Machine-learning estimates, not calculations

## P-62m Pt2Ge(11-21) on P42/mnm TaO2(100)
surrogate r²SCAN+rVV10 results
interface separation energy: 1.4 J m-2

## ThIr5(10-10) (P6/mmm)/TaNi3(001) (Pmmn) stack
surrogate r²SCAN+rVV10 results
interface separation energy: 5.28 J m-2

## LaZn(100) (Pm-3m)/TbTe(100) (Fm-3m) stack
surrogate r²SCAN+rVV10 results
interface separation energy: 1.36 J m-2

## B-terminated AlB2(0001)–Ba(110) interface
surrogate r²SCAN+rVV10 results
remark: this method has passed no lab check, and failed one on pairs that react
work of interfacial separation per unit area: 2.51 J m-2